Values estimated by a neural network for real and hypothetical materials:

When a neutral missing U atom (V_U) in UTh3C4 in No. 123 (μ_U at the U-rich limit) is calculated with ML-r²SCAN, the formation energy before relaxation is 6.2 eV. We ran ML-r²SCAN on a neutral missing Se atom (V_Se) in GaZnSe2 in No. 60 (μ_Se at the Se-rich limit) and found that its formation energy before relaxation is 3.60 eV. We ran ML-r²SCAN on a neutral Cr vacancy in CuCr2S4 in Fd-3m (Cr-rich) and found that its formation energy before relaxation is 5.6 eV. We ran ML-r²SCAN+rVV10 on a neutral missing Se atom (V_Se) in Zn2SSe in No. 115 (μ_Se at the Se-rich limit) and found that its formation energy before relaxation is 4.61 eV. When a neutral missing Nb atom (V_Nb) in Cu3Nb2 in No. 129 (μ_Nb at the Nb-rich limit) is calculated with ML-r²SCAN, the formation energy before relaxation is 2.56 eV. When a neutral missing Sc atom (V_Sc) in Sc9Bi8 in No. 166 (μ_Sc at the Sc-rich limit) is calculated with ML-r²SCAN+rVV10, the formation energy before relaxation is 1.48 eV. We ran ML-r²SCAN on a neutral missing Ca atom (V_Ca) in TaBiCa2O6 in No. 12 (μ_Ca at the Ca-rich limit) and found that its formation energy before relaxation is 8.7 eV. When a neutral missing Mn atom (V_Mn) in Pt5Pd6Mn in No. 65 (μ_Mn at the Mn-rich limit) is calculated with ML-r²SCAN, the formation energy before relaxation is 2.63 eV.